{"compound": "Th2Al8Sb8N3", "space_group": "Pnna, orthorhombic", "method": "ML-r2SCAN meta-GGA", "heat of formation [eV atom⁻¹]": -0.65}